Surrogate-model predictions

We ran ML-estimated HSE06 on a N_i interstitial beside a Cl interstitial in wurtzite GaN (P63mc) (remark: shallow levels aren't counted) and found that its +2/+1 level relative to the VBM is 1.14 eV.

We ran ML-predicted HSE06 on a complex of substitutional N on the O sublattice and an extra, interstitial Mn atom in HfSiO4 (I41/amd) (remark: shallow levels aren't counted) and found that its E(+1/0) − E_VBM is 3.92 eV.

We ran ML-estimated HSE06 on P at a site normally held by Ca directly beside the Zn-on-Ca substitution in fluorite CaF2 (remark: shallow levels aren't counted) and found that its position of the +4/+3 level above the VBM is 0.2 eV.

When Zn on the Si sublattice next to a single Al atom replacing Si in silicon is calculated with ML-HSE06 (remark: shallow levels aren't counted), the position of the 0/-1 level above the VBM is 0.28 eV.

When the Li_Al-K_i complex in θ-Al2O3 is calculated with estimated HSE06 (remark: shallow levels aren't counted), the +1/0 level, VBM-referenced is 0.71 eV.

We ran estimated HSE06 hybrid DFT on an interstitial vanadium atom paired with substitutional Ta on the Zr site in monoclinic ZrO₂ (remark: shallow levels aren't counted) and found that its transition level above valence band (-1/-2) is 5.16 eV.

When a nearest-neighbor pair of a N_i interstitial and an As_O substitution in monoclinic HfO2 (P21/c) is calculated with ML-estimated HSE06 (remark: shallow levels aren't counted), the (+2/0) level measured from the valence band maximum is 2.57 eV.

We ran ML-predicted HSE06 on a V_O vacancy beside Ba in place of one Zr atom in zircon (ZrSiO4) (remark: shallow levels aren't counted) and found that its 0/-2 thermodynamic level (from VBM) is 4.33 eV.

When Sr substituting for Si paired with a H atom at an interstitial site in β-Si3N4 is calculated with surrogate HSE06 (remark: shallow levels aren't counted), the location of ε(+1/0) above the valence band edge is 0.99 eV.

When an aluminum interstitial paired with a chlorine atom at an interstitial site in wurtzite AlN is calculated with estimated HSE06 (remark: shallow levels aren't counted), the position of the 0/-2 level above the VBM is 5.54 eV.

When the 1NN complex of one Zn atom in place of a host Ga atom with Ca at a site normally held by Ga in zinc-blende GaP is calculated with ML-estimated HSE06 (remark: shallow levels aren't counted), the thermodynamic charge transition level (0/-1) from the valence band is 0.08 eV.

When B on Si's site next to interstitial vanadium (V, which isn't a vacancy) in 4H-SiC (P63mc) is calculated with ML-estimated HSE (remark: shallow levels aren't counted), the transition level ε(+1/+2) measured from the VBM is 1.28 eV.